Neural-network predictions for materials that may not exist

ML-r²SCAN with spin–orbit coupling run on Sr5SnS6 in C2/m finished: SOC-corrected r2SCAN band gap = 2.54 eV